lead(II) telluride (No. 225), substitutional arsenic impurity at the tellurium site, defect formation energy minimized over growth conditions by ML-r²SCAN+rVV10 with HSE06 band edges (remark: further charges may be stable) → defect formation energy with EF halfway between the VBM and CBM 0.13 eV
amorphous Zr-Al-Bi-O (cation ratio Zr:Al:Bi = 52:44:4) by ML-r²SCAN with HSE06's shift (remark: a learned potential made the glass; this method failed a lab check) → estimated Tauc band gap 5.01 eV
PtGe2 on BAs(001) by ML-r²SCAN → γ_int 0.69 J m⁻²
Y3MnInS7 (No. 173) by ML-r²SCAN → effective hole mass 2.90 m₀
YF3 (101) deposited on SrV2O6 (001) by ML-r²SCAN+rVV10 (remark: this method failed a lab check) → interface separation energy 0.86 J m⁻²
Im-3m Li(100) on Im-3m W(110) by ML-r²SCAN+rVV10 (remark: this method failed a lab check) → interface separation energy 2.27 J m⁻²
Sr2Cu6P5 (I4/mmm) by ML-r²SCAN → electrical resistivity at 300 K 38.0 μΩ-cm
SrY4Se7 (Pc) by ML-HSEsol → static dielectric constant κ 19.3
SrSe (P63/mmc) by ML-r²SCAN+rVV10 → estimated Eg 2.59 eV
amorphous Sb40Mg30La30 oxide by an ML model of a learned potential → dens. 4.93 g/cm^3
ScTaRh6 (Fm-3m) by ML-r²SCAN → enthalpy of formation -0.67 eV/atom
ZnN (No. 225) by ML-r²SCAN, quasi-harmonic to first order → direction-averaged linear expansion coefficient αL(300 K) computed with the r2SCAN functional 14.3 10⁻⁶/K